| Formula | Symmetry | Method | Result |
|---|---|---|---|
| KCeZn2Cr2O12 | P-1 | ML-r2SCAN+U | predicted lowest direct bandgap 1.56 eV |
| ScRh5In4 | P4/mmm | ML-DFT (r2SCAN) | maximum ρλ over the transport axes 24.4 ×10⁻¹⁶ Ω m² |